Properties predicted by machine learning for known or invented materials

[ML-r2SCAN+rVV10 with HSE06 band edges] film of R-3m Sb(0001) on R-3m Ba3As2O8(0001) (remark: this method failed a lab check): Ec − EF at the interface = 4.30 eV
[ML-r2SCAN+rVV10 with HSE06 band edges] Pnma ZrGe(001) on P42/mnm ZnF2(100) (remark: this method failed a lab check): Ec − EF at the interface = 0.82 eV
[ML-r2SCAN+rVV10 with HSE06 band edges] film of Fm-3m Ag(100) on R-3m Bi2Te2Se(0001) (remark: this method failed a lab check): Ec − EF at the interface = -0.86 eV
[ML-r2SCAN+rVV10 with HSE06 band edges] film of Fm-3m Co2FeSi(111) on P-3m1 Ba3MgNb2O9(11-20), lattice match 3 (remark: this method failed a lab check): Ec − EF at the interface = 0.38 eV
[ML-r2SCAN+rVV10 with HSE06 band edges] film of Fm-3m Ag(111) on F-43m GaN(110) (remark: this method failed a lab check): Ec − EF at the interface = 1.02 eV
[ML-r2SCAN+rVV10 with HSE06 band edges] P6/mmm YSi2(10-10) on P-31m InSiTe3(0001) (remark: this method failed a lab check): Ec − EF at the interface = 0.05 eV
[ML-r2SCAN+rVV10 with HSE06 band edges] film of I4/mmm ZrAl3(001) on P-1 CaGe2O5(10-1) (remark: this method failed a lab check): Ec − EF at the interface = 0.93 eV
[ML-r2SCAN+rVV10 with HSE06 band edges] film of Pm-3m ScPt3(110) on I4/mmm La2O2Te(103) (remark: this method failed a lab check): Ec − EF at the interface = 1.64 eV
[ML-r2SCAN+rVV10 with HSE06 band edges] Pm-3m Ti3InN(110) on R-3m Sb2Te3(0001) (remark: this method failed a lab check): Ec − EF at the interface = -0.10 eV
[ML-r2SCAN+rVV10 with HSE06 band edges] film of Fm-3m ZrN(100) on I4/mmm Sr3Ti2O7(001) (remark: this method failed a lab check): Ec − EF at the interface = 0.00 eV
[ML-r2SCAN+rVV10 with HSE06 band edges] film of Fm-3m ScS(100) on Pnma SrHfO3(001) (remark: this method failed a lab check): Ec − EF at the interface = 0.94 eV
[ML-r2SCAN+rVV10 with HSE06 band edges] film of Pm-3m NiAl(110) on Pnma Ti3N4(100) (remark: this method failed a lab check): Ec − EF at the interface = 0.25 eV
[ML-r2SCAN+rVV10 with HSE06 band edges] film of Pm-3m MgPd(110) on I-42d AgInTe2(110) (remark: this method failed a lab check): Ec − EF at the interface = 0.01 eV
[ML-r2SCAN+rVV10 with HSE06 band edges] film of R3m NiS(02-21) on C2/m SrBi2O4(100) (remark: this method failed a lab check): Ec − EF at the interface = 2.03 eV
[ML-r2SCAN+rVV10 with HSE06 band edges] Pnma PtSi(011) on I-42d SiO2(101) (remark: this method failed a lab check): Ec − EF at the interface = 3.39 eV
[ML-r2SCAN+rVV10 with HSE06 band edges] film of P6_322 Ni3N(0001) on P6_3/mmc InSe(0001) (remark: this method failed a lab check): Ec − EF at the interface = 0.17 eV
[ML-r2SCAN+rVV10 with HSE06 band edges] film of Im-3m V(110) on R3m MoS2(0001) (remark: this method failed a lab check): Ec − EF at the interface = 0.69 eV
[ML-r2SCAN+rVV10 with HSE06 band edges] I41md NbAs(001) on Pnma ThSe2(001) (remark: this method failed a lab check): Ec − EF at the interface = 0.08 eV
[ML-r2SCAN+rVV10 with HSE06 band edges] film of P-3m1 PtSe2(0001) on P6_3/m Si3N4(11-20), lattice match 3 (remark: this method failed a lab check): Ec − EF at the interface = 4.17 eV
[ML-r2SCAN+rVV10 with HSE06 band edges] film of P6_3/mmc Ti2AlC(0001) on R-3m RbNdSe2(0001) (remark: this method failed a lab check; 4f levels left out): Ec − EF at the interface = 2.51 eV
[ML-r2SCAN+rVV10 with HSE06 band edges] film of P6_422 TaSi2(0001) on P6_3/mmc MgMoN2(0001) (remark: this method failed a lab check): Ec − EF at the interface = 1.47 eV
[ML-r2SCAN+rVV10 with HSE06 band edges] film of R-3m PtTe(0001) on P-3m1 CaZn2As2(0001) (remark: this method failed a lab check): Ec − EF at the interface = 1.31 eV
[ML-r2SCAN+rVV10 with HSE06 band edges] R-3m Pt2Te3(0001) on F-43m ZnSe(111)A (remark: this method failed a lab check): Ec − EF at the interface = 1.83 eV
[ML-r2SCAN+rVV10 with HSE06 band edges] I-4 Ni3P(100) on I4/mmm Bi2O2Se(103) (remark: this method failed a lab check): Ec − EF at the interface = -0.32 eV
[ML-r2SCAN+rVV10 with HSE06 band edges] film of Pm-3m LaCd(100) on Fm-3m Ba2MgWO6(110), lattice match 3 (remark: this method failed a lab check): Ec − EF at the interface = 0.22 eV
[ML-r2SCAN+rVV10 with HSE06 band edges] film of Fm-3m Ac(111) on Pbca ZnSb(010) (remark: this method failed a lab check): Ec − EF at the interface = 0.42 eV
[ML-r2SCAN+rVV10 with HSE06 band edges] Fm-3m Pt(111) on P-1 Te3SeO8(001) (remark: this method failed a lab check): Ec − EF at the interface = 1.76 eV
[ML-r2SCAN+rVV10 with HSE06 band edges] Fm-3m Co(100) on I-42m Cu2ZnSiTe4(103), fit 3 (remark: this method failed a lab check): Ec − EF at the interface = 0.65 eV
[ML-r2SCAN+rVV10 with HSE06 band edges] film of Im-3m Fe(111) on R-3m Ge4As2Te7(0001) (remark: this method failed a lab check): Ec − EF at the interface = 0.04 eV
[ML-r2SCAN+rVV10 with HSE06 band edges] film of P-42_1c Pd4Se(001) on Fd-3m La2Hf2O7(110) (remark: this method failed a lab check): Ec − EF at the interface = 2.83 eV
[ML-r2SCAN+rVV10 with HSE06 band edges] film of Im-3m W(110) on C2/c LaNbO4(22-1) (remark: this method failed a lab check): Ec − EF at the interface = 1.28 eV
[ML-r2SCAN+rVV10 with HSE06 band edges] film of P-3m1 Sb2Te(0001) on P4/nmm Bi2OS2(001) (remark: this method failed a lab check): Ec − EF at the interface = -0.11 eV